Machine-learning estimates, not calculations

Within estimated r²SCAN+rVV10, the body-centered cubic Na(110)/cubic Sr₃SnO(110) interface is found to have an ideal work of separation of 0.48 J/m². Al(111) on MoC(10−11) (tungsten carbide structure) was studied in estimated r²SCAN+rVV10 (remark: this method has passed no lab check, and failed one on pairs that react), where its ideal work of separation equals 3.36 J/m².